Values estimated by a neural network for materials that may not exist.

ML-HSE06 + spin-orbit coupling run on In₀.₃₁₂₅Ga₀.₆₈₇₅As/In₀.₁₂₅Al₀.₈₇₅As, pseudomorphic on In₀.₈₁₂₅Al₀.₁₈₇₅P(001) (remark: this method failed a lab check) finished: hole barrier from the first layer into the second = 0.44 eV